These calculated values have been blurred a little, so none is exact

formula	symmetry	system	method	remark	result
θ-Al2O3	-	F on O's site next to F on O's site	approximate HSE06	-	binding energy (attraction positive) for F_O(-1) + F_O(+1) → F_O–F_O(0) 0.92 eV
monoclinic HfO2	-	nearest-neighbour configuration of La occupying one Hf site and one Li atom in an interstitial position	approximate HSE06	some electrons of La_Hf–Li_i(-1) may be the host's own	pair binding energy at total charge -1 0.47 eV
diamond cubic Si	Fd-3m	Pt-on-Si substitution and Zn on the Si sublattice side by side	approximate HSE06	-	charge-conserving binding energy for Pt_Si(0) + Zn_Si(-1) → Pt_Si–Zn_Si(-1) 1.22 eV
BN	P63/mmc	mobile interstitial Sb with charge -1, hexagonal	approximate r2SCAN	The lowest form's or the saddle's largest moves, in the smaller cell and then in HSE06, add up to over 0.8 Å, so HSE06's value is less sure	diffusion barrier (within the (0 0 1) plane) 0.39 eV
HfZrO4	Pc	complex of an Al atom occupying a Hf site and a C atom occupying an O site, an ordered alloy	approximate HSE06	the host may rearrange around C_O(+4)	association energy for Al_Hf(-1) + C_O(+4) → Al_Hf–C_O(+3) 3.19 eV
4H-SiC	-	nearest-neighbour pair of C substituting for Si and the H_i defect	approximate HSE06	-	association energy for C_Si(0) + H_i(0) → C_Si–H_i(0) 2.34 eV